Estimates for ideal, clean interfaces

Within ML-r2SCAN+rVV10, the NaBr (110) [Fm-3m]/LaScO₃ (001) [Pnma] interface is found to have a work of separation of 0.98 J/m².
Within ML-r2SCAN+rVV10, Fm-3m La(100) on Fm-3m Ca(100) is found to have a work of separation of 1.14 J/m².
the Ru (0001) [P6₃/mmc]/KAs (001) [P2₁2₁2₁] interface was studied in ML-r2SCAN+rVV10 (remark: this method failed a lab check: work of separation), where its work of separation equals 0.87 J/m².
Within ML-r2SCAN+rVV10, the W (110) [Im-3m]/MgB₂ (10-11) [P6/mmm] interface is found to have a work of separation of 4.4 J/m².
Pnnm PtGe2(110) on Pm-3m RbCaF3(100) was studied in ML-r2SCAN+rVV10 (remark: this method failed a lab check: work of separation), where its work of separation equals 0.44 J/m².
Within ML-r2SCAN+rVV10, the Co (100) [Fm-3m]/SrTl (110) [Pm-3m] interface is found to have a work of separation of 2.15 J/m².
the Ag (111) [Fm-3m]/SrTiO₃ (100) [Pm-3m] interface was studied in ML-r2SCAN+rVV10 (remark: this method failed a lab check: work of separation), where its work of separation equals 0.94 J/m².
Within ML-r2SCAN+rVV10, a Zn (0001)/ZnAl₂O₄ (001) stack (remark: this method failed a lab check: a work of adhesion's change between two substrates) is found to have a work of separation of 0.48 J/m².
a Sb (0001)/Mo₂C (101) stack was studied in ML-r2SCAN+rVV10 (remark: this method has passed no lab check, and failed one on pairs that react), where its work of separation equals 1.99 J/m².
Within ML-r2SCAN+rVV10, the VTc (110) [Pm-3m]/TaC (100) [Fm-3m] interface is found to have a work of separation of 3.77 J/m².
the Ba₃GeO (010) [Pnma]/GaP (100) [F-43m] interface was studied in ML-r2SCAN+rVV10, where its work of separation equals 1.32 J/m².
Within ML-r2SCAN+rVV10, the CaZn₂As₂ (10-11) [P-3m1]/CuPN₂ (110) [I-42d] interface is found to have a work of separation of 0.91 J/m².